Approximate values from a learned model for known or invented materials.

ML-r2SCAN+rVV10 predicts that orthorhombic cesium iron selenide CsFeSe2 (Immm, orthorhombic) has a G-modulus of 9.0 GPa. ML-r2SCAN gives BaBTaO5 (P-1) a G-modulus of 54 GPa. ML-r2SCAN predicts that tetragonal cesium rubidium calcium hydride CsRbCaH4 (I4mm, tetragonal) has a G-modulus of 10.8 GPa. ML-r2SCAN gives TiSeCl (Pnma) a G-modulus of 16.8 GPa. ML-r2SCAN+rVV10 predicts that HfTeSe4 (P2/m) has a G-modulus of 21.6 GPa. ML-r2SCAN gives monoclinic intermetallic Ni7Al3 (C2/m, monoclinic) a G-modulus of 93 GPa. ML-r2SCAN predicts that Ca2Ag4Ge3P (P-4m2) has a G-modulus of 20.5 GPa. ML-r2SCAN gives orthorhombic intermetallic HfMgZnBi (Pmc2_1, orthorhombic) a G-modulus of 32.6 GPa. ML-r2SCAN gives Fr4Tl2Ag4O7 (P21/c) a G-modulus of 9.8 GPa. ML-r2SCAN predicts that TiPtCuAu (P1) has a G-modulus of 62 GPa. ML-r2SCAN gives KSbP2S6 (P21) a G-modulus of 8.7 GPa. ML-r2SCAN predicts that hexagonal strontium palladium aluminum germanide Sr3PdAl3Ge2 (P-62m, hexagonal) has a G-modulus of 38.7 GPa.